# Predictions of a model fitted to DFT for real and hypothetical materials (not first-principles results)

With ML-r2SCAN, we obtain for SrSn2Sb3Au3 (space group P1) an interband contribution to ε2 at 3 eV of 16.

Calculations on Ti2SbTe2 (space group R-3m) with ML-r2SCAN+rVV10 yield a N(EF) of 0.59 per eV per atom.

Calculations on the (010) surface of Co2MnGeSe4 (space group Pmn21) with ML-r2SCAN yield an estimated E_gap at the surface of 0.6 eV.

With ML-r2SCAN, we obtain for Sr2Sb2O7 (strontium pyroantimonate) (space group P-42m) a vibrational free energy at 100 K of 62 meV atom⁻¹.

Calculations on tetragonal Hf3Te2(001)/monoclinic NbSb2(001) with ML-r2SCAN+rVV10 yield an interfacial contact potential of 0.5 eV.

Calculations on Rb2CrFe2O7 (space group P42/mnm) with ML-r2SCAN+U yield a single-crystal elastic constant C11 of 85 GPa.

With ML-r2SCAN, we obtain for LaRh2Si2 (space group I4/mmm) an interband contribution to ε2 at 5 eV of 8.1.

With ML-r2SCAN, we obtain for Y5Zn2Sn (space group I4/mcm) a R(550 nm) of 46 %.